crystal & symmetry & case & functional & adsorption energy of NH3 by r2SCAN [eV] \\
\hline
Mo2Mg3B2 & C2/m & (001) surface & ML-r2SCAN & -0.82 \\